Properties predicted by machine learning for possibly hypothetical materials

Compound & Symmetry & Case & Method & Remark & Result \\
\hline
K$_2$ZrS$_3$(010) & Cmcm, #63 & - & ML-r2SCAN meta-GGA & - & surface energy 0.24 J/m² \\
Hg$_2$SeS$_4$ & C2, #5 & Cu$_{\mathrm{i}}$ defect & ML-r2SCAN with HSE06 band edges & further charges may be stable & transition level above valence band (+1/0) 1.69 eV \\
CsRbPdSeS & P2/c, #13 & temp. 300 K & ML-r2SCAN meta-GGA & - & isotopically pure lattice thermal conductivity 1.35 W/(m K) \\
AgTaO$_3$–Ba$_{0.5}$Ca$_{0.5}$TiO$_3$ heterointerface, (001) orientation, at the in-plane lattice constant of KTa$_{0.5}$Nb$_{0.5}$O$_3$ & - & - & an ML model of a dielectric-dependent hybrid + SOC & this method failed a lab check & hole barrier from the first layer into the second 0.31 eV \\
Pb2Ti12W6N21 & P-3 & (0001) surface & an ML model of the study of adsorption in HSE06+D4 (starting from r2SCAN's structures) & - & adsorption energy of F by HSE06+D4 -0.11 eV \\
amorphous Cu47Hf41La12 oxide & - & - & ML-r2SCAN+rVV10 & a learned potential made the glass & formation energy -2.82 eV/atom \\
amorphous Hf73Al21Sc6 oxynitride with 25% N & - & - & ML-r2SCAN meta-GGA & a learned potential made the glass & static dielectric constant 19.7 \\
Ca$_2$Ga$_3$Ag$_2$SnSe$_8$ & Cmmm, #65 & - & ML-r2SCAN+rVV10 & without LO-TO splitting & top optical phonon 254 cm⁻¹ \\
Sr$_3$GeBr$_2$(101) & Immm, #71 & from the bulk band edges & ML-r2SCAN+rVV10 & - & ionization potential 2.58 eV \\
Sr$_3$MnNb$_2$O$_9$ & P-3m1, #164 & - & ML-HSE06 hybrid DFT & - & electronic permittivity 4.40 \\
Y$_2$CrSiAg$_2$HgS$_8$ & C2/c, #15 & - & ML-r2SCAN meta-GGA & - & mean linear thermal expansion at 300 K 11.5 ppm/K \\
AlGa$_2$Fe$_2$Si & P4mm, #99 & - & ML-DFT (PBEsol) & - & bulk modulus 153 GPa \\